Estimates, from a fitted model

# ML-estimated Poissons ratio; ML-estimated enthalpy of formation [eV/atom]; ML-estimated volume per atom V₀ [Å^3]; ML-estimated characteristic Debye temperature [K]
orthorhombic La$_{0.98}$Ho$_{2.02}$NbO$_{7}$ (C222$_{1}$), 0.26 -3.65 13.7 428
V2Hf2C3N, 0.21 -0.99 10.8 608
Ca2ZrSiO6, 0.27 -3.55 11.4 663
LuCrO$_{4}$I, 0.30 -2.42 14.8 305
Al$_{0.8}$Co$_{6.32}$W$_{0.704}$Nb$_{0.176}$, 0.30 -0.10 11.7 443
Sr$_{6}$GdAsMo$_{3}$O$_{16}$, 0.30 -2.81 14.4 387
Tb$_{0.05}$Sm$_{0.95}$, 0.27 -0.04 33 165
AgBO4N4 (P-43m), 0.37 -0.30 13.5 200
TiBiMo, 0.28 -0.20 19.8 250
Ca$_{3}$TiO$_{5}$, 0.27 -3.37 13.4 547
TiCoSb0.8Sn0.2 (F-43m), 0.28 -0.61 16.8 408
NbVSb, 0.30 -0.30 17.9 298
Li4Ti2V3N, 0.26 -0.34 14.6 418
Nd$_{2}$Zr$_{1.9}$Ti$_{0.1}$O$_{7}$, 0.28 -3.80 13.7 511
ZrB$_{0.492}$P$_{0.328}$, 0.22 -1.10 15.7 508
Rb$_{3}$CrF$_{6}$, 0.29 -3.07 18.0 273
PdGe$_{2}$, 0.35 -0.34 17.0 257
Ta15Cu3B6P4, 0.25 -0.63 13.4 407
SrNd6GaBrO11, 0.29 -3.42 16.1 369
Re$_{3}$P$_{7}$, 0.21 -0.47 14.6 557
ZrGa$_{3}$BrN$_{4}$, 0.27 -0.97 14.4 407
Pr$_{2}$HoTaO$_{7}$, 0.26 -3.66 14.0 413
Si$_{2}$P$_{2}$O, 0.21 -1.02 18.2 448
BaFe$_{7}$Co, 0.30 0.07 15.0 298